Estimated by a model fitted to DFT

At the ML-r2SCAN+rVV10 level, mercury polonide (110) on a tantalum triselenide (10$\bar{1}$) substrate shows a work of interfacial separation of 0.34 J/m2.

According to ML-r2SCAN+rVV10, LaRu$_2$ (100) on an YRh$_2$ (100) substrate has a work of interfacial separation of 4.12 J/m2.

At the ML-r2SCAN+rVV10 level, Pd$_3$B (001) on a CZTSe (100) substrate (remark: this method failed a lab check: work of separation) shows a work of interfacial separation of 1.59 J/m2.

At the ML-r2SCAN+rVV10 level, scandium antimonide (100) on a manganese arsenide (10$\bar{1}$0) substrate shows a work of interfacial separation of 0.95 J/m2.

According to ML-r2SCAN+rVV10, F-43m BAs(111)B on P63/mmc MoS2(0001) has a work of interfacial separation of 0.31 J/m2.

According to ML-r2SCAN+rVV10, iridium oxide (110) on a cubic cadmium selenide (110) substrate (remark: this method failed a lab check: work of separation) has a work of interfacial separation of 1 J/m2.

At the ML-r2SCAN+rVV10 level, rhombohedral barium titanate (11$\bar{2}$0) on a bismuth indate (100) substrate shows a work of interfacial separation of 2.34 J/m2.

At the ML-r2SCAN+rVV10 level, magnesium sulfide (100) on a scandium fluoride (100) substrate shows a work of interfacial separation of 0.52 J/m2.

At the ML-r2SCAN+rVV10 level, Fm-3m Pd(111) on Cmc21 Si2N2O(110) (remark: this method failed a lab check: work of separation) shows a work of interfacial separation of 2.01 J/m2.

At the ML-r2SCAN+rVV10 level, zinc gallate (100) on a calcium chloride (010) substrate shows a work of interfacial separation of 1.26 J/m2.

According to ML-r2SCAN+rVV10, AuSn (10$\bar{1}$0) on a LaPd$_3$ (100) substrate has a work of interfacial separation of 2.6 J/m2.

At the ML-r2SCAN+rVV10 level, YbIn (110) on a perovskite calcium stannate (010) substrate (remark: this method failed a lab check: work of separation) shows a work of interfacial separation of 2.45 J/m2.

According to ML-r2SCAN+rVV10, tin (110) on a germanium (110) substrate (remark: this method failed a lab check: work of separation) has a work of interfacial separation of 1.38 J/m2.

At the ML-r2SCAN+rVV10 level, 4H silicon carbide (0001)A on a boron subphosphide (01$\bar{1}$2) substrate shows a work of interfacial separation of 3.97 J/m2.

According to ML-r2SCAN+rVV10, dinickel silicide (100) on a zinc fluoride (101) substrate (remark: this method failed a lab check: work of separation) has a work of interfacial separation of 1.02 J/m2.

At the ML-r2SCAN+rVV10 level, LaRu$_2$ (111) on a tungsten disulfide (0001) substrate (remark: this method failed a lab check: work of separation) shows a work of interfacial separation of 1.25 J/m2.

At the ML-r2SCAN+rVV10 level, the palladium (111)–wolframite-structured indium tantalate ($\bar{1}$11) interface (remark: this method failed a lab check: a work of adhesion's change between two substrates) shows a work of separation (WoS) of 1.26 J/m2.

According to ML-r2SCAN+rVV10, Pm-3m SmRh(100) on Fm-3m Ir2P(111) has a work of interfacial separation of 4.18 J/m2.

At the ML-r2SCAN+rVV10 level, LaMg$_3$ (100) on a germanium selenide (001) substrate (remark: this method failed a lab check: work of separation) shows a work of interfacial separation of 1.7 J/m2.

According to ML-r2SCAN+rVV10, Ti$_2$GaC (10$\bar{1}$0) on a Nb$_2$AlC (10$\bar{1}$0) substrate has a work of interfacial separation of 4.68 J/m2.

At the ML-r2SCAN+rVV10 level, tetragonal hafnium oxide (101) on a SnF$_3$ (111) substrate shows a work of interfacial separation of 0.94 J/m2.

At the ML-r2SCAN+rVV10 level, δ-NbN (100) on a hafnium diboride (10$\bar{1}$1) substrate shows a work of interfacial separation of 3.01 J/m2.

According to ML-r2SCAN+rVV10, rhodium (111) on a BaAg$_2$ (011) substrate has a work of interfacial separation of 2.38 J/m2.

According to ML-r2SCAN+rVV10, LaPt$_2$ (110) on a ThNi$_2$ (10$\bar{1}$0) substrate has a work of interfacial separation of 3.58 J/m2.

At the ML-r2SCAN+rVV10 level, Fm-3m HoAs(100) on Im-3m Ir3Ge7(100) shows a work of interfacial separation of 1.52 J/m2.

At the ML-r2SCAN+rVV10 level, tungsten mononitride (10$\bar{1}$2) on a dihafnium sulfide (0001) substrate shows a work of interfacial separation of 4.62 J/m2.

According to ML-r2SCAN+rVV10, VFeSb (100) on a lithium iodide (110) substrate has a work of interfacial separation of 0.67 J/m2.

At the ML-r2SCAN+rVV10 level, Pd$_3$Sn (111) on a magnesium niobate (100) substrate (remark: this method failed a lab check: work of separation) shows a work of interfacial separation of 0.99 J/m2.

At the ML-r2SCAN+rVV10 level, sodium bromide (110) on an Y$_3$TaO$_7$ (100) substrate shows a work of interfacial separation of 0.82 J/m2.

According to ML-r2SCAN+rVV10, tantalum disilicide (0001) on a CoGa (110) substrate has a work of interfacial separation of 3.76 J/m2.

According to ML-r2SCAN+rVV10, molybdenum phosphide (10$\bar{1}$1) on a SrMg$_2$N$_2$ (0001) substrate (remark: this method failed a lab check: work of separation) has a work of interfacial separation of 1.99 J/m2.

According to ML-r2SCAN+rVV10, protactinium (110) on a lanthanum vanadate (010) substrate (remark: this method failed a lab check: work of separation) has a work of interfacial separation of 2.4 J/m2.